To the reader: each result here is what a machine-learned model estimates the named functional would give, not a calculation or measurement. Some random noise has been added.

[estimated r2SCAN] The segregation energy (negative when the best interface site is more stable than a site inside the semiconductor) for one Zn atom in place of a host Si atom located at the Si(001)/Y2Au boundary (remark: an idealized interface) is about -1.66 eV.
Entry for a film of Bi(0001) on NiSi(011) (MnP structure) with Cl impurities at 9.1e14 cm⁻² at the interface (remark: this method has passed no lab check, and failed one on pairs that react): estimated r2SCAN+rVV10 film-substrate work of separation (including relaxation, with the impurity remaining on the surface where it is more stable) = 0.40 J/m2.
Here the pair binding strength (energy by which the neutral pair lies below its separate neutral constituents) for monoclinic ZrO2 with one H atom in place of a host O atom sitting right next to one Re atom in place of a host Zr atom is given by estimated HSE06 as -0.25 eV.
Density functional theory with estimated HSE06 puts the binding energy (separated minus paired, all defects neutral) for the 1NN complex of one Te atom in place of a host S atom with the Ge_Zn substitutional defect in ZnS at 0.90 eV.
Estimated r2SCAN segregation energy (minimum dopant energy over interface sites minus its energy within the semiconductor) for the Pt2Si/Si(110) heterointerface hosting a single F interstitial (remark: an idealized interface): -0.87 eV.
In the estimated HSE06 description of one Li atom in an interstitial position immediately neighbouring B at an interstitial site in GaN (P63mc) (remark: all defects neutral), the binding energy is about 0.66 eV.
